La4HgMo2PdO13 (P-1) by ML-r²SCAN+U → second-order elastic constant C33 140 GPa
Ba2RhZn (R3m) by ML-r²SCAN+rVV10 → second-order elastic constant C33 19 GPa
Hf5P3 (P6_3/mcm) by ML-DFT (r2SCAN) → second-order elastic constant C33 258 GPa
ZrNi6Ga6 (Immm) by ML-DFT (r2SCAN) → second-order elastic constant C33 300 GPa
Zr2NbGe9 (P4/mmm) by ML-DFT (r2SCAN) → second-order elastic constant C33 183 GPa
PbNb4O8 (Cm) by ML-DFT (r2SCAN) → second-order elastic constant C33 255 GPa
Y3ZnAl2 (P-3m1) by ML-DFT (r2SCAN) → second-order elastic constant C33 157 GPa
NiCu2Zn5 (I4/mmm) by ML-DFT (r2SCAN) → second-order elastic constant C33 140 GPa
CaYFeCrH6 (Pc) by ML-r²SCAN+U → second-order elastic constant C33 153 GPa
MgPt2Ga (P63/mmc) by ML-DFT (r2SCAN) → second-order elastic constant C33 205 GPa
Sr2LaNb4SbO16 (P2_1/c) by ML-DFT (r2SCAN) → second-order elastic constant C33 204 GPa
La2FeNi4Si3 (P-4m2) by ML-DFT (r2SCAN) → second-order elastic constant C33 169 GPa